Machine-learning estimates, not calculations

Cu(111) on top of V2C(110) (ζ-Fe2N structure) was studied in ML-estimated r²SCAN+rVV10 (remark: this method has passed no lab check, and failed one on pairs that react), where its interfacial cleavage energy equals 3.38 J/m^2. a trigonal PtSe2(0001)/orthorhombic BiVO4(001) stack was studied in ML-estimated r²SCAN+rVV10 (remark: this method failed a lab check: work of separation), where its work of separation (WoS) equals 0.32 J/m^2.